Neural-network predictions for real and hypothetical materials (not simulated directly):

ML-r2SCAN run on Sr3CTa3O11 (space group C2/c, no. 15) finished: shear modulus = 58 GPa
an ML model of the study of adsorption in HSE06+D4 (starting from r2SCAN's structures) run on Ni2Y6N (space group P2_1/c, no. 14), (21-2)-oriented surface finished: adsorption energy of OH by HSE06+D4 = -2.92 eV
ML-r2SCAN run on diamond(110)/Ta3Sn interface finished: interface energy = 3.26 J/m²
ML-r2SCAN run on Fe5Li3Na2O10 (space group P2_1/m, no. 11) finished: shear modulus = 77 GPa
ML-r2SCAN run on zinc sulfide (110)/HfRh interface finished: interface energy = 0.09 J/m²
an ML model of a dielectric-dependent hybrid + SOC run on KNb0.75Sb0.25O3/LaScO3 on PbSnO3(001) (remark: this method failed a lab check) finished: electron barrier from the first layer into the second = 3.11 eV
ML-r2SCAN run on Nd2OSF2 (space group P6_3/m, no. 176), (10-10)-oriented surface finished: surface energy = 0.79 J/m²
an ML model of the study of a defect (r2SCAN, against HSE06's band edges) run on Be2ZnSe3 (space group Cc, no. 9), Li dopant on a Be site (remark: further charges may be stable) finished: defect's formation energy in mid-gap, under the growth that favours it = -0.25 eV
ML-r2SCAN run on Ag3CaSr2 (space group P-3m1, no. 164), (10-13)-oriented surface finished: surface energy = 0.58 J/m²
ML-r2SCAN run on LaLu4ScAl2O12 (space group P1) (remark: without LO-TO splitting) finished: highest zone-center phonon = 693 cm⁻¹
ML-r2SCAN run on Ti3NiBi4Pt3 (space group Ama2) (remark: without LO-TO splitting) finished: highest zone-center phonon = 242 cm⁻¹
ML-r2SCAN+rVV10 run on NiMg7Ca2Te9 (space group R3m, no. 160), (11-20)-oriented surface finished: surface energy = 0.57 J/m²
ML-r2SCAN+rVV10 with HSE06 band edges run on Fm-3m CsH(100) on Fm-3m PbSe(100), fit 2 finished: valence offset (film less substrate) = -1.08 eV
ML-HSE06 + SOC run on InAs1−xSbx (x = 0.25)/In0.3125Al0.6875As0.9375P0.0625 heterojunction grown on InP(001) (remark: this method failed a lab check) finished: electron barrier from the first layer into the second = 0.90 eV
ML-r2SCAN run on Nb15Ti2Ta12Zr (space group P4/mmm, no. 123) finished: bulk modulus = 171 GPa
ML-HSE06 run on chalcopyrite CaGeN2, antisite Ca on the Ge sublattice (remark: further charges may be stable) finished: transition level above valence band (0/-1) = 1.19 eV